crystal, theory, remark, separation work [J/m²]
RuAl(110)–Mo5Si3(101) interface, ML-r²SCAN+rVV10, this method failed a lab check, 4.30
Rh(111)–MoC(10−10) interface, ML-r²SCAN+rVV10, this method failed a lab check, 5.22
Bi(0001)–RuO2(100) interface, ML-r²SCAN+rVV10, this method failed a lab check, 0.78
Tl(0001)–B-ended MoB2(0001) interface, ML-r²SCAN+rVV10, this method failed a lab check, 1.52
Ru(0001)–WB(112) interface, ML-r²SCAN+rVV10, this method failed a lab check, 4.99
Ni(111) on Ti-ended Ti2AlC(0001) (211 MAX structure), ML-r²SCAN+rVV10, this method failed a lab check, 5.44
K(110) on KBr(001) (rock salt structure), ML-r²SCAN+rVV10, this method failed a lab check, 0.19
Cu(001)–CaO(001) interface, ML-r²SCAN+rVV10, this method failed a lab check, 0.88